A fitted model's guesses for materials that may not exist.

With ML-r²SCAN+rVV10, we obtain for the (203) face of potassium lead bismuth selenide KPbBiSe<sub>3</sub> [P2<sub>1</sub>/m] (from the bulk band edges) an ionization energy of 4.69 eV. With ML-DFT-r2SCAN, we obtain for the B<sub>2</sub>H<sub>2</sub>K<sub>2</sub>O<sub>18</sub>P<sub>4</sub>Sb<sub>2</sub>(001) surface [P-1] (from the bulk band edges) an ionization energy of 6.92 eV. With ML-DFT-r2SCAN, we obtain for the (100) surface of Na3SbSe4 [P-421c] (from the bulk band edges) an ionization energy of 6.03 eV. Calculations on the (103) face of aluminum indium gold selenide Al<sub>2</sub>In<sub>3</sub>Au<sub>5</sub>Se<sub>15</sub> [P4/mmm] (from the bulk band edges) with ML-DFT-HSE06 yield an ionization energy of 6.07 eV. Calculations on the Ge<sub>4</sub>Pb<sub>2</sub>S<sub>5</sub>Sr<sub>2</sub>Te<sub>5</sub>(10-11) surface [P-3] (from the bulk band edges) with ML-DFT-HSE06 yield an ionization energy of 5.36 eV. With ML-DFT-r2SCAN, we obtain for the H<sub>3</sub>KNO<sub>3</sub>P(010) surface [P2<sub>1</sub>/c] (from the bulk band edges) an ionization energy of 6.31 eV. Calculations on the (10-10) face of strontium chromium selenide Sr<sub>3</sub>Cr<sub>2</sub>Se<sub>6</sub> [R-3c] (from the bulk band edges) with ML-DFT-r2SCAN yield an ionization energy of 4.00 eV. Calculations on the (11-1) face of bismuth yttrium oxide BiYO<sub>4</sub> [P2/c] (from the bulk band edges) with ML-DFT-r2SCAN yield an ionization energy of 7.15 eV.